Formula & Space group & Theory & Cohesive energy of the solid [eV per atom] \\
\hline
Cs$_4$Sr$_4$Sn$_3$Te$_3$Se$_{15}$ & R3 & ML-r2SCAN & 3.39 \\